Estimated by a model fitted to DFT

Formula; Symmetry; System; Theory; Remark; Result
theta-Al2O3; C2/m; Hf on Al's site next to Se on O's site; surrogate HSE06; -; binding energy (positive if they attract) (between neutral defects) 0.38 eV
ZnTe; -; Al_Zn-O_Te; ML-predicted HSE06; shallow levels aren't counted; transition level above valence band (+1/-1) 2.17 eV
Si; -; Pt_Si-Cu_i; surrogate HSE06; -; binding energy (positive if they attract) (Pt_Si(-1) + Cu_i(0) → Pt_Si–Cu_i(-1)) 1.05 eV
cubic In2O3; -; Ba_In-Ga_In; ML-estimated HSE06; shallow levels aren't counted; transition level above valence band (0/-1) 1.08 eV
Si2N2O; Cmc21, orthorhombic; As_Si-Mg_Si; estimated HSE06; -; binding energy (positive if they attract) (As_Si(-1) + Mg_Si(-2) → As_Si–Mg_Si(-3)) -0.93 eV
Y3Al5O12; Ia-3d; Te migration by the interstitial mechanism, garnet, charge 0; estimated r²SCAN; -; migration barrier 0.77 eV
ZrHfO4; Pc, monoclinic; Be_Zr-P_Zr, ordered alloy phase; estimated HSE06; -; binding energy (positive if they attract) (Be_Zr(-2) + P_Zr(-3) → Be_Zr–P_Zr(-5)) -0.12 eV
zinc-blende InP; F-43m; Cd on In's site next to Ta on In's site; surrogate HSE06; shallow levels aren't counted; transition level above valence band (+1/0) 1.26 eV
C; Fd-3m; As on C's site next to interstitial Li; estimated HSE06; shallow levels aren't counted; transition level above valence band (+1/0) 2.81 eV
wurtzite AlN; P63mc; In on Al's site next to Li on Al's site; ML-HSE06; shallow levels aren't counted; transition level above valence band (-1/-2) 1.84 eV
monoclinic ZrO2; P21/c; In on Zr's site next to Ta on Zr's site; estimated HSE06; shallow levels aren't counted; transition level above valence band (+1/0) 0.4 eV
anatase TiO2; I41/amd; Al on Ti's site next to Si on Ti's site; ML-HSE06; -; binding energy (positive if they attract) (Al_Ti(0) + Si_Ti(0) → Al_Ti–Si_Ti(0)) 0.31 eV
cubic Sc2O3; -; Be_Sc-N_O; estimated HSE06; shallow levels aren't counted; transition level above valence band (0/-1) 2.72 eV
bulk 2H-WS2; P63/mmc, hexagonal; interstitial As (As_i) diffusion, charge state +1; ML-predicted r²SCAN; -; migration barrier 1.18 eV
SiC; P63mc; Na migration by the vacancy mechanism, 4H, on Si's site, paired with a vacancy of Si, charge +1; surrogate HSE06; -; migration barrier 5.2 eV
diamond-cubic Ge; Fd-3m; Bi on Ge's site next to Se on Ge's site; ML-estimated HSE06; shallow levels aren't counted; transition level above valence band (+3/+2) 0.11 eV
α-quartz GeO2; P3121, trigonal; Cu_Ge-N_O; ML-predicted HSE06; shallow levels aren't counted; transition level above valence band (-2/-3) 4.83 eV
bixbyite Y2O3; -; Ti_Y-Zr_Y; ML-HSE06; -; binding energy (positive if they attract) (Ti_Y(-1) + Zr_Y(+1) → Ti_Y–Zr_Y(0)) 0.45 eV
monoclinic HfO2; P21/c; interstitial F next to interstitial N; estimated HSE06; -; binding energy (positive if they attract) (F_i(0) + N_i(+2) → F_i–N_i(+2)) 1.42 eV
hexagonal La2O3; P-3m1; Hf on La's site next to Ti on La's site; surrogate HSE06; shallow levels aren't counted; transition level above valence band (+2/+1) 3.9 eV
cubic BAs; F-43m; Li on B's site next to Si on As's site; ML-HSE06; shallow levels aren't counted; transition level above valence band (-1/-2) 1.22 eV
β-Si3N4; P63/m, hexagonal; interstitial Ge (Ge_i) diffusion, charge state -2; ML-estimated r²SCAN; -; migration barrier 0.41 eV
AlAs; -; diffusion of Al-site Re via Al vacancies, charge state -1; surrogate r²SCAN; -; migration barrier 2.3 eV
2H-WSe2; P63/mmc; C on Se's site next to Te on Se's site; ML-HSE06; -; binding energy (positive if they attract) (Fermi level at the valence band's top) 0.23 eV